Values estimated by a neural network (not simulated directly).

| compound | space group | case | functional | remark | result |
|---|---|---|---|---|---|
| InGaAs (12.5% In)–InGaAs (18.75% In) heterointerface, (001) orientation, at the in-plane lattice constant of GaAs | - | - | ML-HSE06 + SOC | this method failed a lab check | valence band offset (In₀.₁₂₅Ga₀.₈₇₅As relative to In₀.₁₈₇₅Ga₀.₈₁₂₅As) -0.02 eV |
| InSe(0001) (R3m) with a LaH₂(110) (Fm3̄m) overlayer | - | - | ML-r²SCAN+rVV10 | this method failed a lab check | separation work 1.08 J m⁻² |
| Ru3La on amorphous Al2O3 with 4.5 O/nm² between them | - | - | ML-DFT (r2SCAN) | a learned potential made the glass; this method failed a lab check | effective workfunction Φ_eff 3.71 eV |
| amorphous Al58Zr32Hf10 oxide | - | - | ML-r²SCAN+rVV10 | a learned potential made the glass | gravimetric density 4.81 g/cm3 |
| amorphous magnesium barium tin oxynitride (Ba/(Mg+Ba+Sn) = 0.39, Sn/(Mg+Ba+Sn) = 0.14, N/(N+O) = 0.22) | - | - | ML-r²SCAN+rVV10 | a learned potential made the glass | modulus of elasticity in tension 67 GPa |
| PbZrO3/Sr0.5Ca0.5HfO3 on PbSnO3(001) | - | - | an ML model of a dielectric-dependent hybrid + SOC | this method failed a lab check | valence band offset (PbZrO₃ relative to Sr₀.₅Ca₀.₅HfO₃) 1.28 eV |
| amorphous Sn₀.₅₆Mg₀.₁₉Ga₀.₁₄W₀.₁₁O₁.₈₅ | - | - | ML-r²SCAN+rVV10 | a learned potential made the glass | gravimetric density 6.06 g/cm3 |
| amorphous hafnium strontium oxynitride (Sr/(Hf+Sr) = 0.42, N/(N+O) = 0.18) | - | - | ML-DFT (r2SCAN) | a learned potential made the glass | static relative permittivity 16.0 |
| RbGa₃S₅ | #14 | - | ML-r²SCAN+rVV10 | - | electron effective mass 0.39 m0 |
| ScZn₂Ag₇ | #2 | - | ML-DFT (r2SCAN) | - | shear modulus μ 26.8 GPa |
| CsCuTeS3 | P213 | (100) surface | ML-BEEF-vdW, on RPBE's structures | - | N adsorption energy (BEEF-vdW) 1.93 eV |
| amorphous Hf59Sr24Zr13Cu4 oxide | - | - | ML-r²SCAN+rVV10 | a learned potential made the glass | modulus of elasticity in tension 111 GPa |
| Hf₃Al₃C₅(0001) (P6₃/mmc) on an AlN(101̄0) (P6₃mc) substrate, fit 2 | - | - | ML-r²SCAN+rVV10 with HSE06 band edges | this method failed a lab check | barrier height ΦBn 2.44 eV |
| Ti11SnN11 | P4/mmm | - | ML-DFT (r2SCAN) | - | predicted band gap 0.00 eV |
| K₂HgCl₂F₂ | #55 | - | ML-DFT (r2SCAN) | - | electron effective mass 0.67 m0 |
| In₀.₃₇₅Ga₀.₆₂₅As₀.₁₂₅Sb₀.₈₇₅–InAlSb (25% In) heterointerface, (001) orientation, at the in-plane lattice constant of GaSb | - | - | ML-HSE06 + SOC | this method failed a lab check | valence band offset (In₀.₃₇₅Ga₀.₆₂₅As₀.₁₂₅Sb₀.₈₇₅ relative to In₀.₂₅Al₀.₇₅Sb) 0.27 eV |